Machine-learning estimates, not calculations

1. wurtzite GaN, Ge_Ga substitutional defect and the Sr_Ga substitutional defect side by side: ML-predicted HSE06 (remark: shallow levels aren't counted) E_C − ε(+1/0) 2.84 eV
2. 4H-SiC [P63mc], 1NN complex of the C_i defect with a single Te atom replacing C: ML-estimated HSE06 (remark: shallow levels aren't counted) (+3/+2) level measured from the valence band maximum 0.47 eV